Neural-network predictions for materials that may not exist (not first-principles results)

ML-DFT-HSE06 predicts that Dy$_2$RaMnO$_6$ (space group P2$_1$/c) has an optical permittivity ε$_{opt}$ of 4.6.

ML-r2SCAN and PBEsol+U predicts that Ca3SO6 (space group P21/c) has an optical permittivity ε$_{opt}$ of 3.5.

ML-r2SCAN and r2SCAN+rVV10 gives La$_3$Sc$_3$Mo$_2$S$_{12}$ (space group Pnnm) an optical permittivity ε$_{opt}$ of 9.

ML-DFT-r2SCAN gives Lu$_3$AlO$_6$ (space group Ia$\bar{3}$) an ion-clamped dielectric constant (r²SCAN) of 3.8.

ML-DFT-r2SCAN predicts that LiMg$_2$InS$_4$ (space group P2/m) has an optical permittivity ε$_{opt}$ of 5.7.

ML-DFT-r2SCAN predicts that Ca$_3$Se$_2$S (space group Immm) has an ion-clamped dielectric constant (r²SCAN) of 4.9.

ML-DFT-r2SCAN predicts that ZnIn2TiO6 (space group R3m) has an optical permittivity ε$_{opt}$ of 4.7.

ML-DFT-HSE06 gives Ba16La8FeW7O48 (space group Cc) an optical permittivity ε$_{opt}$ of 4.3.

ML-DFT-r2SCAN predicts that CsNaThO$_3$ (space group P2$_1$/m) has an optical permittivity ε$_{opt}$ of 3.3.

ML-r2SCAN and PBEsol+U predicts that CoLu$_2$S$_4$ (space group I$\bar{4}$) has an optical permittivity ε$_{opt}$ of 8.

ML-DFT-HSE06 gives ZnGeSiO$_5$ (space group R3m) an optical permittivity ε$_{opt}$ of 3.1.

ML-DFT-HSE06 gives Eu$_4$Be$_3$Al$_2$O$_{12}$ (space group P1) an optical permittivity ε$_{opt}$ of 3.8.

ML-r2SCAN and r2SCAN+rVV10 gives Ga$_4$AsP$_3$ (space group P$\bar{4}$3m) an optical permittivity ε$_{opt}$ of 10.

ML-DFT-HSE06 gives Ba$_2$P$_2$Se$_6$ (space group R$\bar{3}$) an optical permittivity ε$_{opt}$ of 5.4.

ML-DFT-HSE06 gives Cs$_4$SrCd$_3$F$_{12}$ (space group Im$\bar{3}$m) an optical permittivity ε$_{opt}$ of 2.3.

ML-DFT-r2SCAN gives Zn$_2$Si$_5$O$_{12}$ (space group P2$_1$2$_1$2$_1$) an optical permittivity ε$_{opt}$ of 2.4.

ML-HSE06, on the structure from r2SCAN+rVV10 predicts that Ca$_4$MnSe$_5$ (space group I$\bar{4}$) has an optical permittivity ε$_{opt}$ of 3.8.

ML-DFT-HSE06 gives Sr6FeRh3O12 (space group R32) an optical permittivity ε$_{opt}$ of 4.6.

ML-DFT-r2SCAN gives spinel Er$_2$CdS$_4$ an ion-clamped dielectric constant (r²SCAN) of 5.6.

ML-HSE06, on the structure from r2SCAN gives NaY$_2$Mg$_2$ClO$_9$ (space group P2$_1$/c) an ion-clamped dielectric constant from the HSE06 hybrid functional of 3.1.

ML-DFT-HSE06 predicts that Re$_2$MoS$_6$ (space group P3m1) has an optical permittivity ε$_{opt}$ of 11.

ML-DFT-HSE06 gives Te$_2$Mo$_3$Se$_4$S$_5$ (space group P$\bar{1}$) an optical permittivity ε$_{opt}$ of 10.

ML-DFT-HSE06 predicts that K$_2$Na$_4$Pu$_3$Np$_3$S$_{12}$ (space group Cc) has an optical permittivity ε$_{opt}$ of 5.5.

ML-DFT-HSE06 predicts that MnInTeO$_6$ (space group Pc) has an optical permittivity ε$_{opt}$ of 4.5.

ML-r2SCANh gives AgHf$_6$(PtN$_2$)$_2$F$_{21}$ (space group Fmm2) an optical permittivity ε$_{opt}$ of 3.1.

ML-DFT-HSE06 predicts that Sc$_2$Ge$_2$O$_7$ (space group P4$_1$2$_1$2) has an optical permittivity ε$_{opt}$ of 3.6.

ML-DFT-HSE06 predicts that CsV(PO4)2 (space group P-3) has an optical permittivity ε$_{opt}$ of 3.3.

ML-r2SCAN+U and HSE06 gives SrZnCo(AgO$_4$)$_2$ (space group P$\bar{1}$) an optical permittivity ε$_{opt}$ of 6.8.

ML-DFT-r2SCAN predicts that CsBa$_3$NbO$_6$ (space group R$\bar{3}$c) has an ion-clamped dielectric constant (r²SCAN) of 4.0.

ML-r2SCAN+U and HSE06 predicts that YUTi$_3$In$_6$F$_{24}$ (space group P2$_1$2$_1$2$_1$) has an optical permittivity ε$_{opt}$ of 3.0.

ML-DFT-r2SCAN predicts that SnV$_4$S$_8$ (space group R3m) has an ion-clamped dielectric constant (r²SCAN) of 12.

ML-DFT-HSE06 predicts that SrLaCuTe$_2$S (space group Cmcm) has an optical permittivity ε$_{opt}$ of 7.3.